Calculated results with some random noise added

Task: estimate the approximate r2SCAN result for beryllium hopping via vacancies in Ga2O3 in C2/m (β-phase, on Ga's site, paired with a vacancy of Ga, charge -4) (remark: The guest and the vacancy have formal charges of one sign, so they may repel, and be kept together only by the definition).
Answer: hopping barrier for long-range diffusion (along [0 0 1]) 2.14 eV

Task: estimate the approximate HSE06 result for Sn_int in charge state +4 in LiTaO3 (rhombohedral) (remark: In r2SCAN the search met a form with two or more host atoms on other elements' sites, 2.0 eV under the path's top).
Answer: hopping barrier for long-range diffusion (in all three dimensions) 4.19 eV

Q: What does approximate r2SCAN give for Si on Sn moving with a neighbouring V_Sn in charge state -4 in SnO2 in P42/mnm (rutile)?
A: The migration barrier (along [0 0 1]) is 2.41 eV.

Q: What does approximate r2SCAN give for interstitially diffusing Be carrying total charge +2 in AlN in P63mc (wurtzite) (remark: The lowest form's or the saddle's largest moves, in the smaller cell and then in HSE06, add up to over 0.8 Å, so HSE06's value is less sure)?
A: The energy barrier for diffusion (excluding formation) (within the (0 0 1) plane) is 0.53 eV.

Q: What does approximate r2SCAN give for diffusing H interstitials in charge state +1 in ZrSiO4 (zircon-type)?
A: The migration barrier (along [0 0 1]) is 0.54 eV.

Task: estimate the approximate r2SCAN result for O(i)^0 in AlAs (zinc-blende) (remark: The program warned of excitonic_instability at the lowest form or on the highest hop, so an electronic state may not be the lowest).
Answer: migration barrier (in all three dimensions) 1.29 eV

Q: What does approximate r2SCAN give for Si_Ti with a neighbouring V_Ti in the -4 charge state in TiO2 in I41/amd (anatase)?
A: The kinetic barrier to long-range diffusion (along [1 0 0]) is 1.94 eV.

Q: What does approximate r2SCAN give for the +3 state of interstitial Mn in InGaZnO4 (ordered crystalline, unpaired electrons: 4) (remark: In r2SCAN a form with the displaced host atom further from the guest, or the host further rearranged, lies up to 0.1 eV below the lowest compact form)?
A: The migration barrier (along [0 1 0]) is 0.99 eV.

Q: What does approximate r2SCAN give for interstitial La atoms [+3] in GaP (zinc-blende)?
A: The migration barrier (in all three dimensions) is 0.25 eV.

Task: estimate the approximate r2SCAN result for Ti migration by the vacancy mechanism in Pt in Fm-3m (fcc, on Pt's site, paired with a vacancy of Pt) (remark: The lowest form has the vacancy as far from the guest as the definition allows, so they may repel, and be kept together only by the definition).
Answer: activation energy for migration (in all three dimensions) 1.95 eV

Q: What does approximate HSE06 give for interstitial W, q = 0 in GaAs (zinc-blende) (remark: At the highest saddle the closed shell isn't the lowest electronic state; If the spin changes on the way, to 2 unpaired electrons, the barrier in r2SCAN in the smaller cell could be as low as 1.54 eV)?
A: The energy barrier for diffusion (excluding formation) (in all three dimensions) is 1.88 eV.

Q: What does approximate r2SCAN give for mobile interstitial Pt in the +2 charge state in GeO2 in P3121 (α-quartz)?
A: The migration enthalpy (along [0 0 1]) is 0.62 eV.